Estimated by a model fitted to DFT

| formula | functional | remark | work of separation W_sep [J/m^2] |
|---|---|---|---|
| hexagonal Sc5Si3(0001)/trigonal Ni2In3(0001) stack | estimated r²SCAN+rVV10 | - | 2.9 |
| K(110) on Re-ended ReB2(0001) (rhenium diboride structure) | estimated r²SCAN+rVV10 | this method has passed no lab check, and failed one on pairs that react | 1.1 |
| fcc Co(110)/cubic Mo3Si(111) stack | estimated r²SCAN+rVV10 | - | 4.9 |
| η′-Cu6Sn5(001)/cubic HfRu(100) stack | estimated r²SCAN+rVV10 | - | 3.8 |
| hexagonal NbSe2(0001)/cubic Nb3Pt(100) stack | estimated r²SCAN+rVV10 | - | 2.3 |
| rock-salt LiF(100)/hexagonal MnTe(10-12) stack | estimated r²SCAN+rVV10 | - | 0.3 |
| P6/mmm ThNi2(10-11) on Fm-3m LaN(100) | estimated r²SCAN+rVV10 | this method failed a lab check: work of separation | 1.8 |
| tetragonal MoO2(101)/α-BiNbO4(010) stack | estimated r²SCAN+rVV10 | this method failed a lab check: work of separation | 1.5 |
| hexagonal WC(11-20)/tetragonal CuInS2(101) stack | estimated r²SCAN+rVV10 | this method failed a lab check: work of separation | 2.3 |
| cubic CaTe(100)/cubic RbF(100) stack | estimated r²SCAN+rVV10 | - | 0.4 |
| P-6m2 WN(10-10) on Pa-3 CuS2(110) | estimated r²SCAN+rVV10 | - | 0.5 |
| CuPd(110) bonded to Al2SiO5(001) | estimated r²SCAN+rVV10 | this method failed a lab check: a work of adhesion's change between two substrates | 0.9 |
| V(110) bonded to PdSi(111) | estimated r²SCAN+rVV10 | this method has passed no lab check, and failed one on pairs that react | 4.1 |
| hexagonal TaB2(10-11)/trigonal MgCl2(0001) stack | estimated r²SCAN+rVV10 | this method failed a lab check: work of separation | 0.3 |
| P63mc ZnS(0001)A [4H polytype] on P-3m1 MgBr2(0001) | estimated r²SCAN+rVV10 | - | 0.2 |
| Pm-3m VTc(110) on R-3m Ba3V2O8(0001) | estimated r²SCAN+rVV10 | this method failed a lab check: work of separation | 0.5 |